A fitted model's guesses.

BiAgGe2S6 in C2/c by ML-r2SCAN shifted to the HSE06 gap -> refractive index at long wavelengths 2.8
Ge7 H6 N4 O4 in P$\bar{1}$ by ML-r2SCAN+rVV10 shifted to the HSE06 gap -> refractive index at long wavelengths 1.9
AgCuF3 in C2/m by ML-r2SCAN+U shifted to the HSE06 gap -> refractive index at long wavelengths 1.7
C6H6Ba2F2CuN4 in P21/c by ML-r2SCAN+rVV10 shifted to the HSE06 gap -> refractive index at long wavelengths 1.7
C9 F9 K1 O1 in P4$_{1}$ by ML-r2SCAN+rVV10 shifted to the HSE06 gap -> refractive index at long wavelengths 1.6
C20H10N4O2 in P-1 by ML-r2SCAN+rVV10 shifted to the HSE06 gap -> refractive index at long wavelengths 2.1
S5 Zr1 in Cm by ML-r2SCAN shifted to the HSE06 gap+SOC -> refractive index at long wavelengths 2.7
F1 O12 Sr5 V3 in P6$_{3}$/m by ML-r2SCAN shifted to the HSE06 gap -> refractive index at long wavelengths 1.8
Na3 Sb1 Se4 Zn1 in P2$_{1}$/c by ML-r2SCAN+rVV10 shifted to the HSE06 gap -> refractive index at long wavelengths 2.5
C$_{10}$H$_{16}$FN$_{3}$ in Cc by ML-r2SCAN+rVV10 shifted to the HSE06 gap -> refractive index at long wavelengths 1.7
Cs3Ti(PO4)2 in C2/m by ML-r2SCAN shifted to the HSE06 gap -> refractive index at long wavelengths 1.7
Br1 Cl5 Fr2 Pb1 in I4mm by ML-r2SCAN+rVV10 shifted to the HSE06 gap -> refractive index at long wavelengths 1.9
Zn2MnO4 in P4322 by ML-r2SCAN+U shifted to the HSE06 gap -> refractive index at long wavelengths 2.2
Bi1 O3 Tl1 in R$\bar{3}$ by ML-r2SCAN+rVV10 shifted to the HSE06 gap -> refractive index at long wavelengths 2.4
Ge5H8ClN5O6 in P-1 by ML-r2SCAN+rVV10 shifted to the HSE06 gap -> refractive index at long wavelengths 1.7
O23 Rb6 Ti10 in Amm2 by ML-r2SCAN shifted to the HSE06 gap -> refractive index at long wavelengths 2.0
Ce2 Gd1 H6 Li6 O12 in Cmmm by ML-r2SCAN shifted to the HSE06 gap -> refractive index at long wavelengths 1.8
CsRbI2 in R-3m by ML-r2SCAN+rVV10 shifted to the HSE06 gap -> refractive index at long wavelengths 1.7
Al1 Cu1 Li2 O4 in P2/m by ML-r2SCAN shifted to the HSE06 gap -> refractive index at long wavelengths 2.3
O12 S3 Sc2 in P2$_{1}$/c by ML-r2SCAN shifted to the HSE06 gap -> refractive index at long wavelengths 1.6
Cl9 K2 O2 Pr4 in P2$_{1}$/m by ML-r2SCAN+rVV10 shifted to the HSE06 gap -> refractive index at long wavelengths 2.0
I3 Li1 Sn1 in Cmc2$_{1}$ by ML-r2SCAN+rVV10 shifted to the HSE06 gap -> refractive index at long wavelengths 2.3
Pd1 Pt2 Rb2 S4 in Fmmm by ML-r2SCAN+rVV10 shifted to the HSE06 gap -> refractive index at long wavelengths 2.6
Mo1 O9 Rh2 Sr3 in P6$_{3}$/mmc by ML-r2SCAN shifted to the HSE06 gap -> refractive index at long wavelengths 2.6